Compound, Symmetry, System, Method, Remark, Result
monoclinic C10H18N2O7, No. 7, C-on-N antisite, ML-r²SCAN with HSE06 band edges, further charges may be stable, (+1/0) donor level above the valence band 1.48 eV
orthorhombic NiSc2O4 (100) surface, No. 63, from the bulk band edges, ML-HSE06 hybrid DFT, -, IP 6.32 eV
GaMo3, Fm-3m, -, ML-r2SCAN meta-GGA, -, bulk elastic modulus 237 GPa
orthorhombic Rb2Na6LiF9, No. 71, -, ML-r2SCAN meta-GGA, -, predicted band gap 7.02 eV